monoclinic Cd1 Si1 Te3 in No. 15 | ML-r2SCAN+rVV10 | estimated band gap: 0.95 eV